ML-r2SCAN gives Sr5Ti5Te3W2O25 [Ibca] a Debye temperature of the mean phonon frequency of 652 K.

ML-r2SCAN gives Cs2Na2PtO4 [No. 12] a cohesive energy of 3.6 eV/atom.

ML-r2SCAN predicts that NaMg3SbO6 [No. 167] has a hole polaron binding of 431 meV.

ML-r2SCAN predicts that Rb3(B12H12)I [No. 166] has a hole mass (along c) of 3 m_e.

ML-r2SCAN predicts that Sc5Sb5As6 [No. 38] has a resistivity times mean free path along worst axis of 128 ×10⁻¹⁶ Ω m².

ML-r2SCAN gives AlHfSbO6 [No. 102] a largest harvesting figure of 1.0 GPa.

ML-GW (G0W0@r²SCAN) predicts that SrGeSi3O9 [No. 188] has a predicted band gap with spin-orbit coupling of 7.5 eV.

ML-r²SCAN shifted to the HSE06 gap gives Na4RhIr3O8 [No. 166] an onset of direct absorption at 10 per μm of 3.3 eV.

ML-r2SCAN predicts that Sr2Cr2P2Te2O13 [No. 15] has a hydrostatic bulk modulus of 79 GPa.

ML-r2SCAN gives CaCo4Pd2 [No. 147] a volume of 15 Å³ per atom.

ML-r2SCAN gives YPd14Au [No. 123] a formation energy with spin-orbit coupling of -0.2 eV/atom.

ML-r2SCAN gives FeIr8Al2 [No. 12] a states at Fermi level with spin-orbit coupling of 0.65 per eV per atom.